Surrogate-model predictions

formula; theory; remark; work of separation per unit area [J/m2]
I4/mmm TiGa3 (101) grown on P-3m1 Pr2O2S (0001); estimated r²SCAN+rVV10; this method failed a lab check: work of separation; 1.29
P-3m1 TiSe2 (0001) grown on Pmmn Ag3Sn (100); estimated r²SCAN+rVV10; -; 0.73
Pm-3m YZn (110) grown on P4/mcc TaTe4 (100); estimated r²SCAN+rVV10; -; 1.66
Fm-3m KCl (100) grown on Pnnm RuSb2 (010); estimated r²SCAN+rVV10; -; 0.24